Compound & Symmetry & Case & Functional & Remark & E_vac − E_VBM [eV] \\
\hline
Re2O7 & R-3, no. 148 & (01-12)-oriented surface & ML-DFT-r2SCAN & - & 9.2 \\
CaSc2S4 & P2/m & (111) surface & ML-r2SCAN+rVV10 & - & 5.7 \\
AgBiMo2O8 & C2/m, no. 12 & (110)-oriented surface & ML-DFT-r2SCAN & - & 6.9 \\
Ag2SiSe3 & Cc & (100) surface & ML-r2SCAN+rVV10 & - & 5.5 \\
sinoite (Si2ON2) & - & (110)-oriented surface & ML-DFT-r2SCAN & - & 7.0 \\
Bi2MnSiO6 & P21 & (10-1) surface & ML-r2SCAN+U & - & 4.7 \\
HgHF2 & I4/mcm, no. 140 & (213)-oriented surface & ML-DFT-r2SCAN & - & 7.0 \\
NaHoSe2 & R-3m, no. 166 & (0001)-oriented surface & ML-DFT-r2SCAN & 4f levels left out & 3.3 \\
GaOCl & Pnma & (100) surface & ML-DFT-r2SCAN & - & 8.1 \\
Ga(ONa)F2 & Pnma & (101) surface & ML-DFT-r2SCAN & - & 6.6 \\
CrW2Mo2O15 & P-1, no. 2 & (010)-oriented surface & ML-r2SCAN+rVV10 & - & 8.5 \\
ordered Sc0.25Ga0.75N & Pmc2_1, no. 26 & (100)-oriented surface & ML-DFT-r2SCAN & - & 5.1 \\
Se4V2O9 & P6_3/m, no. 176 & (0001)-oriented surface & ML-DFT-r2SCAN & - & 5.2 \\
CaBeS2 & C2/c & (010) surface & ML-r2SCAN+rVV10 & - & 5.4 \\
Ga36PN35 & P3m1, no. 156 & (11-20)-oriented surface & ML-DFT-r2SCAN & - & 5.7 \\
Na2NiO2 & I4/mmm, no. 139 & (103)-oriented surface & ML-DFT-r2SCAN & - & 4.3 \\